ML-r²SCAN+rVV10 gives neutral V$_{\mathrm{Mo}}$ in Mo$_2$OS$_3$ (P$\bar{6}$m2) (under molybdenum-rich conditions) a formation enthalpy of 6.9 eV.